None of the values below was calculated or measured; each is a machine-learned estimate of what the named method would yield. Some random noise has been added.

In this work, the relaxed separation work for the interface between Ni (001) and rutile-structured RuO2 (100) containing carbon at a coverage of 0.44 ML (remark: not checked against measurements) at the estimated r2SCAN level is 1.26 J/m^2.
Modelling a film of Ni (001) on X2 oxyorthosilicate-structured Y2SiO5 (001) with an amount of phosphorus equivalent to 0.38 ML at the interface (remark: this method failed a lab check: a work of adhesion's change between two substrates) with estimated r²SCAN+rVV10, one finds that the separation energy per unit area (after relaxation, impurity kept on the side that minimizes the energy) is about 1.0 J/m^2.
For Cr (110) deposited over chlorine at 3.3 atoms per nm² on anti-CdI2-structured Ta2C (0001) (remark: this method has passed no lab check, and failed one on pairs that react), we find the estimated r²SCAN+rVV10 separation energy per unit area (after relaxation, impurity kept on the side that minimizes the energy) to be 2.6 J/m^2.
For a system consisting of Li (110) bonded to Si3N4 (0001) (α-silicon nitride type) with 8.7e14 atoms/cm² of oxygen in between (remark: not checked against measurements), the estimated r2SCAN work of separation after relaxation is about 0.57 J/m^2.
The estimated r²SCAN+rVV10 data give the work of separation (relaxed separated slabs minus the joined interface, per unit area, with the impurity on its preferred side) for Rh (001) bonded to HfO2 (001) (tetragonal zirconia type) with boron at 0.56 monolayer coverage in between (remark: this method failed a lab check: a work of adhesion's change between two substrates) as about 1.8 J/m^2.
Our estimated r2SCAN estimate of the work of separation after relaxation for Mo (110) on Mo-ended CuAl2-structured Mo2B (001) with nitrogen impurities at 8.2e14 cm⁻² where the two meet (remark: not checked against measurements) is about 3.7 J/m^2.
The entry for an overlayer of NiAl (110) on anti-rutile-structured Ti2N (110) with chlorine at an areal density of 4.8 nm^-2 at the buried interface (remark: this method has passed no lab check, and failed one on pairs that react) records the estimated r²SCAN+rVV10 relaxed film-substrate work of separation as about 0.30 J/m^2.
At the estimated r²SCAN+rVV10 level, the work of separation (relaxed, with the impurity staying on whichever surface gives the lower energy) for a layer of Sc (0001) on a substrate of B-ended aluminium diboride-structured ZrB2 (0001) with chlorine impurities at 1.2e15 cm⁻² sandwiched between them (remark: this method has passed no lab check, and failed one on pairs that react) is about 0.3 J/m^2.
With exchange and correlation described by estimated r2SCAN, the relaxed work of adhesion for Pt (001)/paratellurite-structured TeO2 (101) with 4.6e14 carbon atoms per square centimetre between film and substrate (remark: not checked against measurements) is 0.37 J/m^2.
The estimated r2SCAN value of the relaxed separation work for Sr (001) deposited over 5.7 nitrogen atoms per square nanometre on BaO-ended cubic perovskite-structured BaZrO3 (001) (remark: not checked against measurements) is 0.06 J/m^2.
For a film of In (101) on rock salt-structured LiF (110) with titanium at 0.64 monolayer coverage at the interface (remark: not checked against measurements), the relaxed work of separation expected from estimated r2SCAN is 0.8 J/m^2.
Estimated r2SCAN predicts the interfacial work of separation (both surfaces relaxed, impurity retained by the one that binds it more strongly) for TiN (001) bonded to CrB-structured NbB (010) with titanium at an areal density of 8.4 nm^-2 in between (remark: not checked against measurements) to be 2.1 J/m^2.
When Sr (001)/CrB-structured YSi (010) with 2.4e14 chlorine atoms per square centimetre between film and substrate (remark: this method has passed no lab check, and failed one on pairs that react) is treated with estimated r²SCAN+rVV10, the relaxed film-substrate work of separation is 0.97 J/m^2.
With estimated r²SCAN+rVV10, the relaxed separation work (lower of the values for leaving the impurity on the film or on the substrate) for an overlayer of TiN (001) on ZrO2 (-111) (baddeleyite type) with 1.1e15 atoms/cm² of chlorine at the buried interface (remark: this method failed a lab check: a work of adhesion's change between two substrates) is about 0.5 J/m^2.
The table lists the estimated r²SCAN+rVV10 impurity-modified work of separation for Ca (001) deposited over 9.6 atoms of fluorine per square nanometre on B-ended aluminium diboride-structured ZrB2 (0001) (remark: this method has passed no lab check, and failed one on pairs that react) as 3.95 J/m^2.
